Estimated by a model fitted to DFT

| Formula | Functional | Remark | Work of separation [J/m²] |
|---|---|---|---|
| WP₂(021) [Cmc2₁] covered by Nb₂B₃(010) [Cmcm] | ML-r2SCAN+rVV10 | - | 3.92 |
| Si(100) [Fd3̄m] covered by LaScO₃(100) [Pnma] | ML-r2SCAN+rVV10 | - | 1.59 |
| Fdd2 Y3Ge5(001) on P4/mbm Mo3B2(100) | ML-r2SCAN+rVV10 | - | 3.02 |
| GaAs(110) [F4̄3m] covered by LaPt₂(110) [Fd3̄m] | ML-r2SCAN+rVV10 | this method failed a lab check: work of separation | 1.89 |